# Output of a DFT surrogate for materials that may not exist

formula, symmetry, case, method, remark, result
CaThV₂O₈, I-4m2, -, ML-DFT-r2SCAN, -, direction-averaged coefficient of linear thermal expansion (CLTE) at 300 K 3.2 ×10⁻⁶ K⁻¹
Cd₁₃In₂Hg₃Te₁₉, P-1, -, ML-r2SCAN+rVV10, -, formation energy from the elements -0.42 eV per atom
Cs₆K₄Hf₅Br₁₀F₂₀, P2₁2₁2₁, -, ML-DFT-HSE06, -, estimated band gap 5.76 eV
"Si₀.₁₂₅Ge₀.₇₈₁₂₅Sn₀.₀₉₃₇₅–Sn₀.₁₂₅Ge₀.₈₇₅ heterointerface, (001) orientation, at the in-plane lattice constant of Si₀.₀₆₂₅Ge₀.₉₃₇₅", -, -, ML-HSE06 + spin-orbit coupling, this method failed a lab check, conduction band step from Si₀.₁₂₅Ge₀.₇₈₁₂₅Sn₀.₀₉₃₇₅ to Ge₀.₈₇₅Sn₀.₁₂₅ -0.12 eV
Fm-3m YP(100) on Fm-3m KF(100), -, -, ML-r2SCAN+rVV10 with HSE06 band edges, this method failed a lab check, n-type Schottky barrier height 1.59 eV
NaNi₂Mg₉, P-62m, -, ML-r2SCAN+rVV10, -, modulus of elasticity in shear 21.9 GPa
"AgNbO₃–NaSb₀.₂₅Nb₀.₇₅O₃ heterointerface, (001) orientation, at the in-plane lattice constant of LaAl₀.₇₅Ga₀.₂₅O₃", -, -, an ML model of a dielectric-dependent hybrid + spin-orbit coupling, this method failed a lab check, valence band step from NaNb₀.₇₅Sb₀.₂₅O₃ to AgNbO₃ 1.46 eV
P6₃/mmc Na₃Sb(0001) deposited on Cmce P(010), -, -, ML-r2SCAN+rVV10, this method failed a lab check, work of separation per unit area 0.41 J m⁻²
Zr₄PtC₂P, P-6m2, -, ML-DFT-r2SCAN, -, modulus of elasticity in shear 81 GPa
Bi₂InS₄I, C2/m, "(20-3) face, from the bulk band edges", ML-r2SCAN+rVV10, -, VBM depth below vacuum 6.50 eV
amorphous Al55Si42Ti3 oxide, -, -, an ML model of a learned potential, -, specific mass 2.55 g/cm³
NH₄SnI₃, Pnma, -, ML-r2SCAN+rVV10, -, electron band mass 0.53 m_0
"In₀.₅Ga₀.₅As₀.₈₁₂₅P₀.₁₈₇₅–Al₀.₉₃₇₅In₀.₀₆₂₅P heterointerface, (001) orientation, at the in-plane lattice constant of InP", -, -, ML-HSE06 + spin-orbit coupling, this method failed a lab check, valence band step from In₀.₀₆₂₅Al₀.₉₃₇₅P to In₀.₅Ga₀.₅As₀.₈₁₂₅P₀.₁₈₇₅ 0.53 eV
ScAg, Pm-3m, (111) face, ML-DFT-PBEsol, -, WF 3.24 eV
La₃Al₅O₁₂ garnet, -, oxygen monovacancy (VO), ML-DFT-HSE06, further charges may be stable, ε(1+/0) − Ev 4.01 eV
Na₄AgAuAs₂, Cmc2₁, -, ML-DFT-r2SCAN, -, electron band mass 0.28 m_0
Sr5Sn3, P63/mcm, (0001) surface, ML-DFT-r2SCAN, -, WF 2.38 eV
NiHf(BO₃)₂, Pnn2, (103) face, ML-r2SCAN+U, -, surface energy per unit area 1.12 J m⁻²
CeGd3AmB3O12, P-1, -, ML-QSGW, -, estimated band gap 4.66 eV
F-43m GaAs(110) covered by P-4m2 CdZnTe₂(112) [zincblende (110)], -, -, ML-r2SCAN+rVV10 with HSE06 band edges, -, valence band step from GaAs to CdZnTe₂ -0.26 eV
Al₅C₃As, P6₃mc, "migration of the aluminum interstitial, ion charge: 3, path: the easiest", ML-HSE06 on a learned potential's paths, -, migration barrier Em 0.71 eV
RbLiFe2Cl8, Fm-3m, -, ML-DFT-HSE06, -, electronic part of the relative permittivity (εel) 3.05
MnPdTeO6, P-31c, at 300 K, ML-DFT-r2SCAN, -, kL (no isotope scattering) 12.6 W m⁻¹ K⁻¹
Pmmn Ag₃Sn(100) deposited on R-3 Zn₂SiO₄(21-31), -, -, ML-r2SCAN+rVV10, this method failed a lab check, work of separation per unit area 1.04 J m⁻²
BiN₅, C2/m, -, ML-r2SCAN and r2SCAN+rVV10, -, electronic part of the relative permittivity (εel) 5.41
Mn₄Ni₂F₂₁, P-1, -, ML-r2SCAN+U+rVV10, -, valence-band hole effective mass 13.6 m_0
Ta₂Bi₂O, P2₁, -, ML-DFT-PBEsol, -, B0 59 GPa
amorphous Si86Ti8Ba6 oxide, -, -, ML-DFT-r2SCAN, a learned potential made the glass, E_form -2.97 eV per atom
Cs₂PuBr₆, Fm-3m, -, ML-r2SCAN+U, -, estimated band gap 1.36 eV
TiAl(101) on ZrSiO4(101) (zircon structure), -, -, ML-r2SCAN+rVV10 with HSE06 band edges, -, n-type Schottky barrier height 2.05 eV
antimony trisulfide, Pnma, antimony-site tin (SnSb), ML-r2SCAN+rVV10 with HSE06 band edges, further charges may be stable, ε(0/1-) − Ev 0.45 eV
La3BiO6, P21/c, -, ML-DFT-r2SCAN, -, electronic part of the relative permittivity (εel) 4.76